These calculated values have been blurred a little, so none is exact

## LaAlO3, mobile interstitial F carrying total charge +1, rhombohedral
approximate r2SCAN results
remark: r2SCAN's barrier changed by +0.34 eV from the smaller supercell to the larger, so it may not be converged in the cell's size; At the highest saddle the closed shell isn't the lowest electronic state
migration energy (within the (0 0 1) plane): 2.36 eV